All values below are estimates from a machine-learned model of what the named method would give, not calculations or measurements. Some random noise has been added.

The ML-estimated HSE06 prediction for the binding energy (drop in energy from two distant neutral defects to one neutral pair) of a defect pair in Al2O3 (C2/m) with Re substituting for Al next to Si occupying one O site is 1.6 eV.
Checked the ML-estimated HSE06 binding energy (neutral pair relative to its separate neutral parts, positive if bound) for a defect pair in 3C-SiC with the W_Si substitutional defect next to the Nb interstitial and got about 2.47 eV.
Estimated binding energy (separated minus paired, all defects neutral) for Mg substituting for W next to an interstitial Au atom in bulk 2H-WS2 (ML-estimated HSE06): about 2.0 eV.
We consider litharge-type SnO containing a single Ag atom replacing Sn and an empty O lattice site as nearest neighbours, for which the ML-estimated HSE06 pair binding strength (energy by which the neutral pair lies below its separate neutral constituents) is 1.82 eV.
Turning to Sn substituting for Al adjacent to an extra O atom between lattice sites in θ-Al2O3 (remark: all defects neutral), the ML-estimated HSE06 pairwise binding energy amounts to 2.88 eV.
